These calculated values have been blurred a little, so none is exact

compound; symmetry; system; functional; remark; result
GaN; -; Al-O pair (Al_{Ga}–O_{N}); approximate HSE06; -; binding energy (n-type limit, EF = Ec, positive if bound) 0.13 eV
InGaZnO4; P2/m; vacancy of In next to a vacancy of O, an ordered alloy; approximate HSE06; "the host may rearrange around v_In–v_O(+2); a lower state of v_In–v_O(+2) may be missing; the host may rearrange around v_In(0)"; binding energy ((Vac_{In}–Vac_{O})²⁺ formed from Vac_{In}⁰ + Vac_{O}²⁺, positive if bound) 1.31 eV
Si; -; Ge-Pt pair (Ge_{Si}–Pt_{Si}); approximate HSE06; -; binding energy (n-type limit, EF = Ec, positive if bound) -0.24 eV
beta-Ga2O3; C2/m, #12; Li-N pair (Li_{Ga}–N_{O}); approximate HSE06; -; binding energy ((Li_{Ga}–N_{O})³⁺ formed from Li_{Ga}⁺ + N_{O}²⁺, positive if bound) 4.17 eV
alpha-Al2O3; -; N-N pair (N_{O}–N_{O}); approximate HSE06; -; binding energy (EF = Ev + Eg/2, positive if bound) -0.34 eV
alpha-quartz SiO2; P3221, #154; B-C pair (B_{Si}–C_{Si}); approximate HSE06; -; binding energy (neutral defects, positive if bound) 0.55 eV
monoclinic ZrO2; -; Ga-Ti pair (Ga_{Zr}–Ti_{Zr}); approximate HSE06; -; binding energy ((Ga_{Zr}–Ti_{Zr})⁻ formed from Ga_{Zr}⁻ + Ti_{Zr}⁰, positive if bound) -0.14 eV
zinc-blende GaAs; F-43m; Cu on Ga's site next to Si on Ga's site; approximate HSE06; -; binding energy ((Cu_{Ga}–Si_{Ga})⁻ formed from Cu_{Ga}²⁻ + Si_{Ga}⁺, positive if bound) 0.5 eV
Ge; -; F-H pair (F_{i}–H_{i}); approximate HSE06; -; binding energy ((F_{i}–H_{i})⁰ formed from F_{i}⁻ + H_{i}⁺, positive if bound) 0.75 eV